Task: estimate the ML-HSE06 result for Mg5Ni2O7 (R-3m).
Answer: predicted bandgap energy 5.22 eV

Task: estimate the ML-HSE06 result for HfLiIn (P63mc).
Answer: predicted bandgap energy 0.00 eV

Q: What does ML-HSE06 give for Ac3Ta2N5S2 (I4/mmm)?
A: The predicted bandgap energy is 1.02 eV.

Task: estimate the ML-HSE06 result for Cs3K6Cu3Bi8Se6S12 (P-1).
Answer: predicted bandgap energy 1.53 eV

Q: What does ML-HSE06 give for Cs2BeCrS4 (Fddd)?
A: The predicted bandgap energy is 2.08 eV.

Task: estimate the ML model of an optimally tuned hybrid with spin-orbit coupling result for BiTa3O9 (Pnma).
Answer: predicted bandgap energy 4.21 eV

Task: estimate the ML-HSE06 result for Eu3Bi4S9 (Pnma).
Answer: predicted bandgap energy 1.06 eV

Task: estimate the ML-HSE06 result for Hg2SeS (P3m1).
Answer: predicted bandgap energy 0.00 eV

Q: What does ML-HSE06 give for KRb7Na8Te8Se16 (Pm)?
A: The predicted bandgap energy is 1.36 eV.

Task: estimate the ML-HSE06 result for Na7As7PF45 (Pca21).
Answer: predicted bandgap energy 6.95 eV

Q: What does ML-HSE06 give for MgTa2N4 (P63)?
A: The predicted bandgap energy is 2.51 eV.

Q: What does ML-HSEsol give for Tl16PbMg7Ge8Se32 (P1)?
A: The predicted bandgap energy is 1.67 eV.

Q: What does ML-HSE06 give for ordered Ba2AuBr1.5Cl1.5 (P63)?
A: The predicted bandgap energy is 2.71 eV.

Q: What does ML-evGW0 give for ordered K1.5Na1.5Be2ZnP3 (P4/n)?
A: The predicted bandgap energy is 2.40 eV.

Task: estimate the ML-HSE06 result for La4SnAs2 (I-42d).
Answer: predicted bandgap energy 0.00 eV

Task: estimate the ML-HSE06 result for Ag7V8O24 (Pm).
Answer: predicted bandgap energy 0.08 eV